# Learned estimates of DFT results for materials that may not exist

crystal	space group	system	theory	remark	result
BaGe6N8	Imm2	at 300 K	ML-r²SCAN	-	isotopically pure lattice thermal conductivity 10.7 W/(m K)
AmB7O12	Pc	(111) surface	ML-r²SCAN	-	surface energy 0.68 J/m2
Mg2ScCo8Au	F-43m	-	ML-r²SCAN	-	predicted band gap 0.00 eV
Hf<sub>5</sub>Sn<sub>3</sub>/Si(001) Schottky contact, with Te segregated at the interface	-	-	ML-r²SCAN	-	interface energy 0.44 J/m²
Au	Fm-3m	dilute Ba solute	ML-r²SCAN	-	heat of solution from its element -0.27 eV
tetragonal YInAl<sub>2</sub>	P4/mmm	-	ML-r²SCAN	without LO-TO splitting	highest zone-center phonon 263 cm-1
monoclinic zinc iodate	P2<sub>1</sub>	-	ML-r²SCAN	-	predicted band gap 3.83 eV
tetragonal Pt<sub>9</sub>Cu<sub>2</sub>In	P4/mmm	-	ML-r²SCAN	-	bulk modulus 238 GPa